- junction between Al0.1875Ga0.8125As0.625P0.375 and In0.1875Al0.0625Ga0.75As0.5P0.5, pseudomorphic on GaAs(001): ML-HSE06 + SOC (remark: this method failed a lab check) conduction band step from the first layer to the second layer -0.1 eV
- junction between GaAsSb (Sb fraction 0.625) and AlAsP (P fraction 0.625), pseudomorphic on InP(110): ML-HSE06 + SOC (remark: this method failed a lab check) conduction band step from the first layer to the second layer -0.2 eV
- junction between ZnS and Al0.875Ga0.125As0.75P0.25, pseudomorphic on GaAs(110): ML-HSE06 + SOC (remark: this method failed a lab check) conduction band step from the first layer to the second layer 0.2 eV
- junction between AlGaSb (Al fraction 0.75) and AlAsSb (Sb fraction 0.625), pseudomorphic on AlAs0.625Sb0.375(110): ML-HSE06 + SOC (remark: this method failed a lab check) conduction band step from the first layer to the second layer 0.1 eV